Note: every value here is a machine-learned estimate of the named method's result; none was calculated or measured. Some random noise has been added.

Evaluating the work of adhesion (energy per area to part the interface into relaxed surfaces, leaving the impurity where the energy is lower) for the copper(111)/hafnium silicate (101) interface with 0.56 ML of C (remark: not checked against measurements) with ML-estimated r2SCAN gives about 0.23 J m⁻².
Using ML-estimated r2SCAN+rVV10, we find that the separation energy per unit area (after relaxation, impurity kept on the side that minimizes the energy) for gold(001) on osmium dioxide (110) with O at a coverage of 1 ML between them (remark: this method has passed no lab check, and failed one on pairs that react) is 0.7 J m⁻².
We report the ML-estimated r2SCAN+rVV10 relaxed separation work for an overlayer of rhodium(001) on calcium fluoride (111) with 5.9 N atoms per square nanometre at the buried interface (remark: this method failed a lab check: a work of adhesion's change between two substrates) as 0.57 J m⁻².
We report the ML-estimated r2SCAN+rVV10 separation energy per unit area (after relaxation, impurity kept on the side that minimizes the energy) for an interface holding 0.93 ML of H between silver(111) and tantalum(V) nitride (011) (remark: this method failed its lab check) as 0.4 J m⁻².
Within ML-estimated r2SCAN, the relaxed separation work for nickel(001) deposited over 0.45 ML of F on PtCoO2(01-12) (remark: not checked against measurements) comes to 1.2 J m⁻².
In this work, the relaxed work of separation (cost per unit area of detaching the film, with the impurity on the more favourable face) for the tungsten(110)/Si-terminated cobalt monosilicide (111) interface after the addition of Si impurities at 1.1e15 cm⁻² (remark: this method has passed no lab check, and failed one on pairs that react) at the ML-estimated r2SCAN+rVV10 level is 3.76 J m⁻².
In the case of the titanium nitride (001)/molybdenum monoboride (112) interface after the addition of Mn at 0.33 monolayer coverage (remark: not checked against measurements), the film-substrate work of separation (including relaxation, with the impurity remaining on the surface where it is more stable) from ML-estimated r2SCAN is 2.91 J m⁻².
ML-estimated r2SCAN puts the relaxed work of separation for CuAu(101) on tantalum disilicide (11-21) with F at a coverage of 0.61 ML trapped beneath the film (remark: not checked against measurements) at 0.1 J m⁻².
For gold(001) on α-cristobalite-type silica(101) with a sheet density of 1.2e15 H atoms per cm² where the two meet (remark: this method failed a lab check: a work of adhesion's change between two substrates), we find the ML-estimated r2SCAN+rVV10 work of separation to be 0.2 J m⁻².
In this work, the work of separation after relaxation for the interface between gold(001) and α-cristobalite-type silica(101) containing 4.9 atoms of Al per square nanometre (remark: this method failed a lab check: a work of adhesion's change between two substrates) at the ML-estimated r2SCAN+rVV10 level is about 0.4 J m⁻².
Our ML-estimated r2SCAN+rVV10 estimate of the relaxed film-substrate work of separation for the indium(101)/B-terminated dimolybdenum boride (001) interface with 2.2 C atoms per square nanometre (remark: this method has passed no lab check, and failed one on pairs that react) is 1.57 J m⁻².
If you need the relaxed adhesion energy (work per area to split the interface, minimized over which surface keeps the impurity) for a film of copper(111) on molybdenum dioxide (010) with a sheet density of 2.5e14 Cr atoms per cm² at the interface (remark: this method has passed no lab check, and failed one on pairs that react), ML-estimated r2SCAN+rVV10 gives 1.5 J m⁻².
With exchange and correlation described by ML-estimated r2SCAN, the relaxed work of separation for the copper(111)/yttrium oxide (110) boundary decorated with Mg impurities at 1.1e15 cm⁻² (remark: not checked against measurements) is about 1.18 J m⁻².
